Machine-learning estimates, not calculations

ML-predicted HSE06 predicts that a Nb_Al-La_Al pair in corundum (alumina) has a binding energy of the complex for neutral defects (> 0 is attractive) of 0.35 eV.
ML-estimated HSE06 predicts that a Mg_Hf-Lu_Hf pair in monoclinic hafnium oxide (P2_1/c, No. 14) has a binding energy of the complex for EF at midgap (> 0 is attractive) of -0.33 eV.
surrogate HSE06 predicts that a Ta_W-As_S pair in 2H-tungsten disulfide has a binding energy of the complex for As_S^{1-} + Ta_W^{1-} -> (As_S-Ta_W)^{2-} (> 0 is attractive) of -0.79 eV.
ML-predicted HSE06 gives Li on Mo's site next to interstitial Fe in 2H-MoS2 (P63/mmc) a binding energy of the complex for Li_Mo^{1-} + Fe_i^{2+} -> (Li_Mo-Fe_i)^{1+} (> 0 is attractive) of 2.11 eV.
ML-predicted HSE06 predicts that an O_i-Mg_Zr pair in m-zirconia has a binding energy of the complex for Fermi level at the host's own trapped hole's level (> 0 is attractive) of -0.05 eV.
estimated HSE06 predicts that a Si_i-Co_i pair in diamond cubic silicon (Fd-3m, No. 227) has a binding energy of the complex for Co_i^{0} + Si_i^{1-} -> (Co_i-Si_i)^{1-} (> 0 is attractive) of 1.71 eV.
ML-predicted HSE06 gives a Sb_C-Be_C pair in diamond (carbon) a binding energy of the complex for Be_C^{2-} + Sb_C^{1+} -> (Be_C-Sb_C)^{1-} (> 0 is attractive) of 2.3 eV.
ML-HSE06 gives a Vac_O-Cd_Sc pair in C-type scandium oxide a binding energy of the complex for neutral defects (> 0 is attractive) of 3.98 eV.
surrogate HSE06 gives a Fe_i-B_Ge pair in alpha-quartz germanium dioxide a binding energy of the complex for neutral defects (> 0 is attractive) of 3.8 eV.
surrogate HSE06 gives an Y_Si-Al_Si pair in alpha-quartz silica (P3_221, No. 154) a binding energy of the complex for Al_Si^{1+} + Y_Si^{1+} -> (Al_Si-Y_Si)^{2+} (> 0 is attractive) of 1.41 eV.
surrogate HSE06 gives a Ta_Ga-O_N pair in wurtzite gallium nitride a binding energy of the complex for O_N^{1+} + Ta_Ga^{0} -> (O_N-Ta_Ga)^{1+} (> 0 is attractive) of 0.28 eV.
ML-estimated HSE06 predicts that an Y_Si-Mo_Si pair in zircon-type ZrSiO4 has a binding energy of the complex for neutral defects (> 0 is attractive) of 3.28 eV.